Neural-network predictions for possibly hypothetical materials:

ML-r2SCAN with HSE06 band edges run on SrBe3O4 in P-62c, no. 190, O_i (remark: further charges may be stable) finished: (0/−) charge transition level above the VBM = 2.37 eV
ML-r²SCAN run on SrLaSn3(021) in Cmcm, no. 63 finished: surface energy per unit area = 0.55 J m⁻²
ML-r2SCAN+rVV10 run on silicon triboride (100) covered by calcium selenide (100), coincidence cell 2 (remark: this method failed a lab check) finished: separation work = 1.15 J m⁻²
ML-r2SCAN+D4 run on Sc3Si2Te3H2S6 in P2/m, no. 10 finished: G-modulus = 11.9 GPa
ML-r²SCAN run on Cs2SrP2O6(01-18) in R-3m, no. 166 finished: surface energy per unit area = 0.51 J m⁻²
ML-r2SCAN+rVV10 run on amorphous C60Ta29Ge11 oxide (remark: a learned potential made the glass) finished: Young's modulus = 56 GPa
ML-r2SCAN+rVV10 run on GaPO4 in Imma, no. 74 finished: G-modulus = 78 GPa
ML-vdW-DF-cx run on Ti2V5Bi3Te3O26 in R3m, no. 160 finished: estimated VBM–CBM gap = 1.69 eV
ML-r2SCAN+rVV10 run on Fd-3m YNi2(100) on I-42m Zr3GeO8(001) (remark: this method failed a lab check) finished: separation work = 2.70 J m⁻²
ML-r²SCAN run on Mn in I-43m, no. 217, dilute-limit Sn incorporation finished: dissolution energy from the elemental solute = -0.26 eV
ML-r2SCAN with HSE06 band edges run on LaCaPO in P4/nmm, no. 129, V_La (remark: further charges may be stable) finished: (0/−) charge transition level above the VBM = 0.31 eV
ML-r²SCAN run on YRh5 contact on AlGaN2 (10-10) finished: interfacial energy per unit area (γ_int) = 0.60 J m⁻²